Machine-learning estimates (not calculations).

We ran ML-r²SCAN+rVV10 on melt-quenched amorphous Si40Te37Se23 (at.%) (remark: a learned potential made the glass) and found that its energy of formation ΔEf is -0.10 eV per atom.